Machine-learning estimates, not calculations

Q: What does estimated r2SCAN+rVV10 give for R-3m HgIn(01-12) on I4/mcm Ta2Si(211)?
A: The work of separation is 2.05 J/m^2.

Q: What does estimated r2SCAN+rVV10 give for orthorhombic ZrSi(001)/orthorhombic AlInN2(100) [wurtzite (11-20)] (remark: this method failed a lab check: work of separation)?
A: The work of separation is 2.32 J/m^2.

Q: What does estimated r2SCAN+rVV10 give for the NbB(111)–Be(0001) interface (remark: this method has passed no lab check, and failed one on pairs that react)?
A: The work of separation is 3.67 J/m^2.

Task: estimate the estimated r2SCAN+rVV10 result for TiAl3-type NbGa3(101)/orthorhombic Si2N2O(110) (remark: this method failed a lab check: work of separation).
Answer: work of separation 1.82 J/m^2

Q: What does estimated r2SCAN+rVV10 give for Im-3m Li(100) on Cmcm YSi(111)?
A: The work of separation is 1.33 J/m^2.

Task: estimate the estimated r2SCAN+rVV10 result for orthorhombic IrSi(101)/tetragonal SrGa4(101).
Answer: work of separation 2.07 J/m^2

Q: What does estimated r2SCAN+rVV10 give for face-centered cubic Au(111)/orthorhombic Ag3Sn(001)?
A: The work of separation is 1.84 J/m^2.

Task: estimate the estimated r2SCAN+rVV10 result for B2 NdCd(110)/trigonal Sm2O2Se(01-11) (remark: this method failed a lab check: work of separation).
Answer: work of separation 1.68 J/m^2

Task: estimate the estimated r2SCAN+rVV10 result for tetragonal W2B(101)/trigonal Sc2C(0001).
Answer: work of separation 3.75 J/m^2

Task: estimate the estimated r2SCAN+rVV10 result for Cmcm VB(010) on P42/mnm CrO2(101).
Answer: work of separation 3.98 J/m^2

Task: estimate the estimated r2SCAN+rVV10 result for tetragonal TaP(001)/inverse perovskite K3AuO(110) (remark: this method failed a lab check: work of separation).
Answer: work of separation 1.75 J/m^2

Q: What does estimated r2SCAN+rVV10 give for Fm-3m Cu(100) on C2/m As2Te3(201) (remark: this method failed a lab check: work of separation)?
A: The work of separation is 1.4 J/m^2.

Q: What does estimated r2SCAN+rVV10 give for cubic RuAl(100)/hexagonal YGa2(10-11)?
A: The work of separation is 4.5 J/m^2.

Task: estimate the estimated r2SCAN+rVV10 result for Au(001) on Sr2TiO4(001) (K2NiF4 structure) (remark: this method failed a lab check: a work of adhesion's change between two substrates).
Answer: work of separation 0.87 J/m^2

Task: estimate the estimated r2SCAN+rVV10 result for orthorhombic IrSi(011)/oP10-CrB4(001).
Answer: work of separation 3.3 J/m^2

Q: What does estimated r2SCAN+rVV10 give for the NaTaO3(120)–Co(0001) interface (remark: this method failed a lab check: a work of adhesion's change between two substrates)?
A: The work of separation is 1.08 J/m^2.